Machine-learning estimates, not calculations

## Fd-3m ZrMo2(100) on P2/c MgWO4(110)
ML-predicted r²SCAN+rVV10 results
remark: this method failed a lab check: work of separation
work of separation (WoS): 2.1 J/m²

## film of Mg2GeO4(110) on CuInSe2(110)
ML-predicted r²SCAN+rVV10 results
work of separation (WoS): 1.3 J/m²

## film of NbRh3(100) on PdCoO2(0001)
ML-predicted r²SCAN+rVV10 results
work of separation (WoS): 5.7 J/m²

## Fm-3m Cu(110) on I41/a CaWO4(101)
ML-predicted r²SCAN+rVV10 results
remark: this method failed a lab check: work of separation
work of separation (WoS): 0.8 J/m²

## film of Fe(110) on SnSb2Te4(0001)
ML-predicted r²SCAN+rVV10 results
remark: this method failed a lab check: work of separation
work of separation (WoS): 1.8 J/m²

## film of AgAlS2(101) on SiSe2(010)
ML-predicted r²SCAN+rVV10 results
work of separation (WoS): 0.3 J/m²

## P4/nmm NdOCl(001) on I-42d ZnSiAs2(110)
ML-predicted r²SCAN+rVV10 results
work of separation (WoS): 0.3 J/m²

## film of Co2MnSi(110) on PrMg(110)
ML-predicted r²SCAN+rVV10 results
work of separation (WoS): 3.1 J/m²